{"compound": "Ba₈Sr₄TaPt₃O₂₄", "space_group": "Pm", "system": "Ba–Sr antisite pair, charge: 0", "method": "ML-r²SCAN", "formation energy of a close antisite pair [eV]": 0.52}
{"compound": "ordered In₀.₈Al₀.₂N(211)", "space_group": "I-4", "method": "ML-r²SCAN", "ionization energy [eV]": 5.25}
{"compound": "Cs₂KBiCl₆(001)", "space_group": "P-1", "method": "ML-r²SCAN+rVV10", "surface energy γ [J/m²]": 0.22}
{"compound": "Sc₈ThN₉", "space_group": "P-31m", "method": "ML-r²SCAN", "shear modulus [GPa]": 141}
{"compound": "Mn₂Ni₁₀B₅Pd₃", "space_group": "P-43m", "method": "ML-r²SCAN", "shear modulus [GPa]": 76}
{"compound": "film of RbO(011) on AlAs(110)", "method": "ML-r²SCAN+rVV10 with HSE06 band edges", "barrier height for holes going from RbO to AlAs [eV]": 0.85}
{"compound": "ordered GeTe₀.₅S₀.₅", "space_group": "P2₁/m", "system": "S–Te antisite pair, charge: 0", "method": "ML-r²SCAN+rVV10", "formation energy of a close antisite pair [eV]": -0.06}
{"compound": "In2PaI4Cl2", "space_group": "C2/m", "method": "ML-r²SCAN+rVV10", "average electron effective mass [m₀]": 5.6}
{"compound": "NaNbO₃/BaSnO₃ heterojunction, (001) orientation, at the in-plane lattice constant of SrTiO₃", "method": "an ML model of a dielectric-dependent hybrid with spin–orbit coupling", "remark": "this method failed a lab check", "barrier height for electrons going from NaNbO₃ to BaSnO₃ [eV]": -0.08}
{"compound": "Hf₅Si₄", "space_group": "P4₁2₁2", "method": "ML-r²SCAN", "bulk elastic modulus [GPa]": 153}
{"compound": "KGa(SO₄)₂", "space_group": "C2/m", "method": "ML-r²SCAN", "average electron effective mass [m₀]": 0.63}
{"compound": "Ra₂OsO₆", "space_group": "Fm-3m", "method": "ML-r²SCAN", "static εr": 16.2}
{"compound": "ScIn3 on Si(111)", "method": "ML-r²SCAN", "specific interfacial energy [J/m²]": 0.59}
{"compound": "interface between V₃Pt and ZnS(110)", "method": "ML-r²SCAN with HSE06 band edges", "remark": "this method failed a lab check", "electron barrier height [eV]": 1.26}
{"compound": "Fd-3m LaRh2(111) on R-3m Sb2Te3(0001)", "method": "ML-r²SCAN+rVV10 with HSE06 band edges", "remark": "this method failed a lab check", "electron barrier height [eV]": -0.07}
{"compound": "amorphous Ti38Ta27Al27Si8 oxide", "method": "ML-r²SCAN+rVV10", "remark": "a learned potential made the glass", "density (d) [g/cm3]": 4.91}